Machine-learning estimates, not calculations

We ran ML-r2SCAN+rVV10 on NaO(0001) with a WTe2(001) overlayer (remark: this method failed a lab check: work of separation) and found that its work of separation is 0.4 J/m².

When Ni2B(110) with a Hf3Ge2(110) overlayer is calculated with ML-r2SCAN+rVV10, the work of separation is 4.6 J/m².

We ran ML-r2SCAN+rVV10 on Mo2C(010) with a CoSn(20-21) overlayer and found that its work of separation is 3.5 J/m².

When R-3c GaF3(0001) on P4/nmm LaCuOSe(101) is calculated with ML-r2SCAN+rVV10, the work of separation is 1.3 J/m².

We ran ML-r2SCAN+rVV10 on hexagonal CdSe(10-10) with a Hf3Ge2(100) overlayer (remark: this method failed a lab check: work of separation) and found that its work of separation is 2 J/m².

When MoP(10-11) with a LaSn3(111) overlayer is calculated with ML-r2SCAN+rVV10, the work of separation is 2.4 J/m².

We ran ML-r2SCAN+rVV10 on Mo(110) with a Be(10-11) overlayer and found that its work of separation is 4.7 J/m².

We ran ML-r2SCAN+rVV10 on ScNi2(100) with a Co2B(101) overlayer and found that its work of separation is 4.1 J/m².

We ran ML-r2SCAN+rVV10 on PbSe(110) with a bcc W(110) overlayer (remark: this method failed a lab check: work of separation) and found that its work of separation is 2.1 J/m².

We ran ML-r2SCAN+rVV10 on ScPt(110) with a Ti6Ge5(110) overlayer and found that its work of separation is 2.6 J/m².

We ran ML-r2SCAN+rVV10 on ZnSe(110) with a Ba3SnO(110) overlayer (remark: this method failed a lab check: work of separation) and found that its work of separation is 1 J/m².

When PbTe(100) with an Yb(100) overlayer is calculated with ML-r2SCAN+rVV10 (remark: this method failed a lab check: work of separation), the work of separation is 1.3 J/m².

When CdO(100) with a rhombohedral LaAlO3(01-12) overlayer is calculated with ML-r2SCAN+rVV10, the work of separation is 0.9 J/m².

When BaTiF6(01-12) with a Cr2AlC(0001) overlayer is calculated with ML-r2SCAN+rVV10 (remark: this method failed a lab check: work of separation), the work of separation is 1.2 J/m².

We ran ML-r2SCAN+rVV10 on RuGe(100) with a Pt(111) overlayer (remark: this method failed a lab check: work of separation) and found that its work of separation is 3.5 J/m².

We ran ML-r2SCAN+rVV10 on CoAl(110) with a hexagonal Co(10-10) overlayer and found that its work of separation is 4.1 J/m².

We ran ML-r2SCAN+rVV10 on P-6m2 ZrTe(11-20) on P6/mmm YCo5(10-10) and found that its work of separation is 3 J/m².

When PbSe(110) with a Mg(0001) overlayer is calculated with ML-r2SCAN+rVV10 (remark: this method failed a lab check: work of separation), the work of separation is 0.7 J/m².

When TmAu(100) with a hexagonal C(0001) overlayer is calculated with ML-r2SCAN+rVV10, the work of separation is 1.4 J/m².

We ran ML-r2SCAN+rVV10 on PdGe(111) with a Rh(100) overlayer and found that its work of separation is 4.1 J/m².

When an Al3Sc(111)/calcite-structured CaCO3(10−14) stack is calculated with ML-r2SCAN+rVV10 (remark: this method failed a lab check: a work of adhesion's change between two substrates), the work of separation is 0.7 J/m².

We ran ML-r2SCAN+rVV10 on C2/c Nb2O5(100) on P3121 AlPO4(10-10) and found that its work of separation is 1.2 J/m².

We ran ML-r2SCAN+rVV10 on Os(10-10) with an In(001) overlayer and found that its work of separation is 2.9 J/m².

When LaOBr(001) with a Li2S(110) overlayer is calculated with ML-r2SCAN+rVV10, the work of separation is 0.2 J/m².